In3Ir [P6_3/mmc], neutral In monovacancy (VIn), In-rich
functional: ML-r2SCAN
energy of formation: 0.60 eV

KBiAuTaO6 [Pnnm], neutral O vacancy, O-rich
functional: ML-r2SCAN+rVV10
energy of formation: 2.13 eV

La3ScS6 [R-3], neutral S vacancy, S-rich
functional: ML-r2SCAN+rVV10
energy of formation: 4.78 eV

Sr3NiO4 [R-3], neutral Sr vacancy, Sr-rich
functional: ML-r2SCAN+U
energy of formation: 7.27 eV